Task: estimate the ML-r2SCAN meta-GGA result for a (01-12)-oriented surface of rhombohedral Y3ScO6 (R-3, No. 148).
Answer: surface energy γ 1.31 J m-2

Task: estimate the ML-r²SCAN+rVV10 on a learned potential's paths result for aluminum diffusing interstitially in cubic aluminum arsenide (F-43m, No. 216) (ion charge: 3, path: the easiest).
Answer: barrier height for migration 1.16 eV

Q: What does ML-r2SCAN meta-GGA give for hexagonal Ba4CaCd3Fe9Co3 (P-6m2, No. 187)?
A: The ħω_p is 2.45 eV.

Task: estimate the ML-r2SCAN meta-GGA result for the (130) surface of Ca2In5Sn (Pbam).
Answer: surface energy γ 0.56 J m-2

Q: What does ML-r²SCAN with HSE06 band edges give for the diamond (100)–VNi3 interface (remark: this method failed a lab check)?
A: The electron barrier height is 4.22 eV.

Task: estimate the ML-HSE06 hybrid DFT result for Y2Te4O11 (C2/c).
Answer: estimated energy band gap 4.60 eV

Task: estimate the ML-HSE06 hybrid DFT result for Zr on Ag's site in AgCd2GaS4 (Pmn21) (remark: further charges may be stable).
Answer: transition level ε(0/1+) measured from the VBM 2.21 eV

Q: What does ML-r²SCAN+U give for RbCr2OsO6 (P6322) (remark: without LO-TO splitting)?
A: The highest Γ-point phonon frequency is 717 1/cm.

Q: What does ML-r²SCAN+rVV10 give for the interface between La (111) and TiO2-ended SrTiO3 (001) (remark: this method failed a lab check)?
A: The ideal work of separation is 2.60 J m-2.

Task: estimate the ML-r²SCAN with hybrid band edges result for GaN with an a-Ga0.7Nb0.3O1.8 overlayer (remark: a learned potential made the glass; this method failed a lab check).
Answer: ΔEc (Ga0.7Nb0.3O1.8 minus GaN) 1.16 eV

Task: estimate the ML-r2SCAN meta-GGA result for a-SiO2 covered by TcLu (remark: a learned potential made the glass).
Answer: work of separation W_sep without relaxation 2.46 J m-2

Q: What does ML-r2SCAN meta-GGA give for triclinic TlIn24Al7N32 (P1, No. 1)?
A: The electronic contribution to the dielectric constant from r2SCAN is 6.97.

Q: What does ML-HSE06 + SOC give for the GaAs0.9375P0.0625/ZnS0.25Se0.75 heterojunction, pseudomorphic on GaAs(001) (remark: this method failed a lab check)?
A: The Ec(ZnS0.25Se0.75) - Ec(GaAs0.9375P0.0625) is 0.09 eV.

Q: What does ML-r²SCAN+rVV10 give for monolayer SnO on PtTe2?
A: The ideal work of separation (unrelaxed) is 0.22 J m-2.

Task: estimate the ML-r2SCAN meta-GGA result for a (100)-oriented surface of orthorhombic BaCu2O2 (Pnma, No. 62).
Answer: surface energy γ 0.69 J m-2

Task: estimate the ML-r²SCAN+rVV10 result for CsRb4NaPa2Se8 (P2/m) (remark: without LO-TO splitting).
Answer: highest Γ-point phonon frequency 230 1/cm

Q: What does ML-r²SCAN with HSE06 band edges give for the β-Ga2O3 (010)–MoNi3 interface (remark: this method failed a lab check)?
A: The electron barrier height is 0.66 eV.

Q: What does ML-HSE06 + SOC give for Zn0.4375Cd0.5625S0.25Te0.75/InP0.6875Sb0.3125 on In0.625Al0.375As(001) (remark: this method failed a lab check)?
A: The Ec(InP0.6875Sb0.3125) - Ec(Zn0.4375Cd0.5625S0.25Te0.75) is -0.42 eV.

Task: estimate the ML-r2SCAN meta-GGA result for a (114)-oriented surface of tetragonal HfRh2Al5 (I4/mmm, No. 139).
Answer: electron work function 4.52 eV

Q: What does ML-HSE06 hybrid DFT give for orthorhombic CsInSCl2 (Immm, No. 71)?
A: The heat of formation is -1.40 eV/atom.

Task: estimate the ML-r2SCAN meta-GGA result for HfW2 on diamond(001).
Answer: interface energy 3.73 J m-2

Task: estimate the ML-r2SCAN meta-GGA result for N in the Al matrix (T = 450 K).
Answer: ΔG_seg at grain boundaries -0.39 eV

Q: What does ML-r²SCAN+rVV10 give for C6H2O2F4 (P21/c)?
A: The heat of formation is -0.87 eV/atom.

Q: What does ML-r2SCAN meta-GGA give for trigonal lanthanum oxyselenide (P-3m1, No. 164)?
A: The total (electronic + ionic) dielectric constant is 15.9.